A fitted model's guesses for possibly hypothetical materials (not first-principles results)

GdZn3As3 (No. 62) | ML-r2SCAN+rVV10 | formation energy -0.65 eV per atom
monolayer h-BN on Ti(10-10) | ML-r2SCAN+rVV10 | unrelaxed work of separation 1.61 J/m²